* Mn1 Zn5 (Immm): ML-r2SCAN estimated electronic band gap 0.00 eV
* Ba1 Mg1 Te2 (I-42d), (110) facet: ML-r2SCAN ionization potential (IP) 4.97 eV
* Mg4 O5 Zn1 (C2/c), (001) facet: ML-r²SCAN+rVV10 ionization potential (IP) 5.36 eV
* In0.625Al0.1875Ga0.1875As/Al0.875Ga0.125As0.6875Sb0.3125 on Si0.75Ge0.25(110): ML-HSE06 + SOC (remark: this method failed a lab check) CBO (second layer relative to the first layer) 0.12 eV
* single-layer bismuth oxychloride contacted by indium (001): ML-r²SCAN+rVV10 with HSE06 band edges (remark: this method failed a lab check) electron barrier height -0.29 eV
* TaWC2 (P63/mmc): ML-r2SCAN plasma energy ħω_p (r2SCAN) 5.08 eV
* Cu1 F2 O3 W1 (P2_1/m), at a temperature of 300 K: ML-r2SCAN isotopically pure κph 3.5 W m-1 K-1
* Ni host with F solute at T = 450 K: ML-r2SCAN Gibbs free energy of grain boundary segregation -1.48 eV
* a-Si0.51Zr0.27B0.22Ox: ML-r²SCAN with HSE06's shift (remark: a learned potential made the glass; this method failed a lab check) estimated optical gap E_opt from Tauc extrapolation 5.85 eV
* F-43m AlSb(100) on P63mc AlSb(11-20): ML-r²SCAN+rVV10 with HSE06 band edges VBO (film relative to the substrate) -0.05 eV
* a-Al2O3–largely disordered Hf3Cr interface: ML-r2SCAN (remark: a learned potential made the glass; this method failed a lab check) WF_eff 3.57 eV
* a-Si-Zr-O-N (cation ratio Si:Zr = 64:36, N/(N+O) = 0.43): ML-r²SCAN+rVV10 (remark: a learned potential made the glass) formation energy relative to the pure elements -2.31 eV/atom
* As1 Co1 Mn1 (Pnma), (100) facet: ML-r2SCAN surface energy γ 1.19 J m-2
* Y2Ti3Pd3Pb9 (Cm): ML-r2SCAN modulus of rigidity 27.9 GPa
* a-Ba0.9Y0.1O1.05/gallium arsenide insulator-semiconductor interface: ML-r²SCAN with hybrid band edges (remark: a learned potential made the glass; this method failed a lab check) CBO (insulator relative to the semiconductor) 1.06 eV
* Se4 Tl2 Zn3 (Fmmm): ML-r2SCAN estimated electronic band gap 1.30 eV
* Fm-3m thorium dioxide (111) on top of F-43m YNiSb (110), lattice match 2: ML-r²SCAN+rVV10 with HSE06 band edges VBO (film relative to the substrate) -4.06 eV
* Ba1 Ni1 O2 (P4_2/mmc): ML-r²SCAN+U K0 104 GPa
* Gd5 Sn4 (Pnma), (001) facet: ML-RPBE H adsorption energy (RPBE) -0.56 eV
* AuCu/β-Ga2O3 (-201) interface: ML-r²SCAN with HSE06 band edges (remark: this method failed a lab check) electron barrier height 1.08 eV
* a-Zr–Te–Se–S (17 at.% Zr, 3 at.% Te, 75 at.% Se and 5 at.% S): ML-r2SCAN (remark: a learned potential made the glass) zero-frequency dielectric constant 13.2
* B1 C1 In4 Te18 Zr30 (P31m), (11-20) facet: ML-r2SCAN surface energy γ 1.12 J m-2
* LiYbCu2P2 (P-3m1): ML-r2SCAN K0 90 GPa
* Mg2ZnO3 (Fddd): ML-r²SCAN+rVV10 estimated electronic band gap 3.83 eV